Surrogate-model predictions

formula  functional  remark  work of interfacial separation [J/m2]
titanium monoboride (001)/MgPd(110) interface  ML-predicted r2SCAN+rVV10  -  2.83
barium bismuthate (111)/magnesium germanium arsenide (001) interface  ML-predicted r2SCAN+rVV10  -  2.19
vanadium diboride (10-12)/magnesium silicon arsenide (001) interface  ML-predicted r2SCAN+rVV10  this method failed a lab check: work of separation  2.94
dinickel germanide (100)/NbRu(101) interface  ML-predicted r2SCAN+rVV10  -  3.69
titanium disilicide (010) (Fddd)/PrPt2(111) interface  ML-predicted r2SCAN+rVV10  -  3.2
Fm-3m ThN(100) on P42/m PdS(110)  ML-predicted r2SCAN+rVV10  this method failed a lab check: work of separation  2.45
Pm-3m FeNi3(111) on P63/mmc Pt2B(10-10)  ML-predicted r2SCAN+rVV10  -  3.99
Ni2In3(10-10)/cubic tantalum nitride (100) interface  ML-predicted r2SCAN+rVV10  -  1.9
copper(111)/CaCd2As2(0001) interface  ML-predicted r2SCAN+rVV10  this method failed a lab check: work of separation  1.44
scandium monotelluride (10-10)/barium hydride (001) interface  ML-predicted r2SCAN+rVV10  this method failed a lab check: work of separation  0.6
praseodymium(0001)/rhombohedral alumina(0001) interface  ML-predicted r2SCAN+rVV10  this method failed a lab check: work of separation  1.93
Fddd TiGe2(111) on I4/mmm ZrH2(101)  ML-predicted r2SCAN+rVV10  -  1.88
hexagonal cobalt(0001)/lanthanum monotelluride (100) interface  ML-predicted r2SCAN+rVV10  -  2.06
Fm-3m Na2S(111) on Fm-3m Be2C(111)  ML-predicted r2SCAN+rVV10  -  0.28
P-3m1 HfTe2(0001) on I41/a HfGeO4(001)  ML-predicted r2SCAN+rVV10  this method failed a lab check: work of separation  0.3
gold(I) bromide (001)/KDyS2(0001) interface  ML-predicted r2SCAN+rVV10  -  0.3